| Compound | Symmetry | Functional | Result |
|---|---|---|---|
| PdCu5Zn6 | R3m | ML-DFT-r2SCAN | reflectance at 650 nm 93.0 % |
| YbPd4Ga8 | P31m | ML-DFT-r2SCAN | C12 82 GPa |